Neural-network predictions for known or invented materials (not first-principles results):

We ran ML-r²SCAN with HSE06's shift on Sn5Ge44Te51 glass (remark: a learned potential made the glass; this method failed a lab check) and found that its estimated optical band gap (Tauc) is 0.3 eV.

We ran ML-r²SCAN on LaCuNb2O7At (P4/mmm, #123) and found that its valence-band hole effective mass is 0.8 m0.

When the (120) surface of Al3Si2As3 (Pmn21) (from the bulk band edges) is calculated with ML-r²SCAN+rVV10, the IP is 5.3 eV.

We ran ML-r²SCAN on Gd3Yb13O24 (C2) (remark: without LO-TO splitting) and found that its highest Γ-point phonon frequency is 583 cm^-1.

When ZrTi2O5 (C2/m, #12) is calculated with ML-r²SCAN+U, the estimated bandgap energy is 0.9 eV.

We ran ML-r²SCAN on the (001) surface of Sr3SiO2 (P4/mbm) and found that its work function is 2.3 eV.

When ordered CdSe0.2S0.8 (P3221, #154) is calculated with ML-r²SCAN, averaged at 300 K, over all directions, the ⟨mh*⟩ is 1.1 m0.

When LuCuOS (P4/nmm, #129) is calculated with ML-r²SCANh, the static dielectric constant ε0 is 20.

When a CuZn(110)/ZrO2(210) (polar orthorhombic hafnia type) stack is calculated with ML-r²SCAN+rVV10 with HSE06 band edges, the φBn is 2.0 eV.

We ran ML-r²SCAN with HSE06's shift on (Bi2O3)0.616(Ta2O5)0.17(MgO)0.214 glass (remark: a learned potential made the glass; this method failed a lab check) and found that its estimated optical band gap (Tauc) is 3.5 eV.

We ran ML-r²SCAN on KScTiO4 (P4/nmm, #129) and found that its static dielectric constant ε0 is 19.

We ran ML-r²SCAN on Zr10GeSb6 (P-31m) and found that its estimated bandgap energy is 0.0 eV.

We ran ML-HSE06 on the (011) face of BaSb2Ge2O7F2 (Pccn, #56) (from the bulk band edges) and found that its IP is 6.5 eV.

When a film of orthorhombic YF3(010) on cubic AlAs(110) is calculated with ML-r²SCAN+rVV10 (remark: this method failed a lab check), the W_sep is 0.6 J m⁻².

When Co(Ge) in SrCdGeS4 (Ama2, #40) is calculated with ML-r²SCAN with HSE06 band edges (remark: further charges may be stable), the (0/-) level relative to the valence band maximum is 1.3 eV.

We ran ML-r²SCAN on Y4Pd3Cu (Pmm2, #25) and found that its elastic shear modulus is 25 GPa.